Rough figures, taken from calculations and perturbed at random

Formula  Space group  System  Method  Binding energy of the pair in charge state +4 [eV]
monoclinic HfO2  P21/c  complex of C at a site normally held by O and one Zr atom in place of a host Hf atom at nearest-neighbour separation  approximate HSE06  0.17